According to ML-r2SCAN meta-GGA, KSrAu<sub>3</sub>(CN)<sub>6</sub> (No. 149) has an electron effective mass of 0.45 m_0.